Rough figures, taken from calculations and perturbed at random

Q: What does approximate HSE06 give for a complex of carbon at a germanium site and a lithium atom at an interstitial site in germanium?
A: The binding energy (positive if they attract) (C_Ge(0) + Li_i(+1) → C_Ge–Li_i(+1)) is -0.14 eV.

Task: estimate the approximate HSE06 result for a complex of F in place of one O atom and Zn replacing an In atom in bixbyite In2O3.
Answer: E_B (neutral) 1.98 eV

Q: What does approximate HSE06 give for the O_C-O_C pair in 4H-SiC (space group P63mc) (remark: O_C–O_C(+4) may not be converged)?
A: The binding energy for E_F pinned at the valence band's top is -1.52 eV.

Q: What does approximate HSE06 give for the Al_Ga-V_Zn complex in InGaZnO4 (space group P2/m) (an ordered alloy) (remark: the host may rearrange around Al_Ga–v_Zn(0); Al_Ga–v_Zn can rearrange into a lower defect; the host may rearrange around v_Zn(0))?
A: The binding energy in the neutral charge state is -0.17 eV.

Q: What does approximate HSE06 give for the nearest-neighbour configuration of H at an interstitial site and Si substituting for In in CuAu-I ordered InGaAs2 (space group P-4m2) (an ordered alloy)?
A: The binding energy (positive if they attract) (Si_In(+1) + H_i(+1) + 2 e⁻ → Si_In–H_i(0)) is 0.12 eV.

Task: estimate the approximate HSE06 result for B on Si's site next to P on Ge's site in SiGe, ordered as zinc blende (the real alloy is random) (remark: B_Si–P_Ge(0) can rearrange into a lower defect; B_Si(-1) can rearrange into a lower defect).
Answer: binding energy of the 0 complex -0.02 eV

Q: What does approximate HSE06 give for the 1NN complex of the Ta_Zr substitutional defect with a single O interstitial in monoclinic ZrO2 (space group P21/c)?
A: The energy gain upon Ta_Zr(+1) + O_i(+1) → Ta_Zr–O_i(+2) is -0.51 eV.

Task: estimate the approximate HSE06 result for Al on Hf's site next to Lu on Hf's site in monoclinic HfO2 (remark: the host may rearrange around Al_Hf–Lu_Hf(0)).
Answer: binding energy of the pair in charge state 0 1.41 eV

Q: What does approximate HSE06 give for the Be_B-V_N pair in BN (space group F-43m) (remark: v_N can rearrange into a lower defect)?
A: The binding energy in the neutral charge state is 6.12 eV.

Q: What does approximate HSE06 give for Ca occupying one Ga site in the first coordination shell of substitutional In on the Ga site in wurtzite GaN?
A: The charge-neutral pair binding energy is 0.56 eV.

Task: estimate the approximate HSE06 result for substitutional As on the Ga sublattice next to Si on the Ga site in zinc-blende GaAs.
Answer: binding energy of the complex formed via As_Ga(0) + Si_Ga(+1) → As_Ga–Si_Ga(+1) -0.18 eV

Task: estimate the approximate HSE06 result for the In_Zn-V_Se complex in cubic ZnSe.
Answer: binding energy (positive if they attract) (In_Zn(+1) + v_Se(+2) → In_Zn–v_Se(+3)) -0.78 eV

Q: What does approximate HSE06 give for the C_Si-V_N complex in β-Si3N4 (remark: C_Si–v_N can rearrange into a lower defect)?
A: The complex binding energy, C_Si(0) + v_N(+3) → C_Si–v_N(+3) is 3.35 eV.

Task: estimate the approximate HSE06 result for the O monovacancy as a nearest neighbour of an empty O lattice site in cubic Y2O3 (space group Ia-3).
Answer: binding energy (positive if they attract) (v_O(+1) + v_O(+2) → v_O–v_O(+3)) -0.38 eV

Task: estimate the approximate HSE06 result for a vacancy of Si next to interstitial H in alpha-quartz SiO2.
Answer: pair binding energy at total charge 0 3.82 eV

Task: estimate the approximate HSE06 result for the nearest-neighbour configuration of a single Y atom replacing Zr and F substituting for O in ZrSiO4 (space group I41/amd).
Answer: equilibrium binding energy at the valence band's top 0.22 eV